Learned estimates of DFT results (not calculations).

formula & functional & ε(0) \\
\hline
orthorhombic SmAlO$_3$ & ML-r²SCAN & 18.4 \\